ML estimates for real and hypothetical materials (not first-principles results):

A sulfur vacancy (VS) in Na2HgGeS4 (I-42m) was studied in ML-r2SCAN+rVV10 with HSE06 band edges (remark: further charges may be stable), where its transition level ε(0/1-) measured from the VBM equals 2.2 eV.

W on Zr's site in ZrO2 (P21/c) was studied in ML-HSE06 (remark: further charges may be stable), where its transition level ε(0/1-) measured from the VBM equals 4.7 eV.